Estimates from a network trained on simulations for materials that may not exist (not calculations):

monoclinic Fr2Mg6V3Bi3O19 (space group No. 15); ML-DFT (r2SCAN); r2SCAN electronic dielectric constant 3.56